Calculated results with some random noise added

Within approximate hybrid DFT (HSE06), interstitial H next to interstitial H in α-Al2O3 [R-3c] is found to have a binding energy (positive if they attract) (H_i(-1) + H_i(-1) → H_i–H_i(-2)) of -0.39 eV. The complex formed by interstitial oxygen and a substitutional selenium dopant in c-Si was studied in approximate hybrid DFT (HSE06), where its binding energy (positive if they attract) (Fermi level at the valence band's top) equals 0.15 eV. Within approximate hybrid DFT (HSE06), a carbon divacancy in 3C-SiC is found to have a binding energy (positive if they attract) (v_C(0) + v_C(0) → v_C–v_C(0)) of 1.59 eV. Within approximate hybrid DFT (HSE06), the complex formed by a zinc atom occupying a gallium lattice site and a nitrogen atom occupying an oxygen lattice site in monoclinic Ga<sub>2</sub>O<sub>3</sub> is found to have a binding energy (positive if they attract) (N_O(+1) + Zn_Ga(-1) → N_O–Zn_Ga(0)) of -0.16 eV.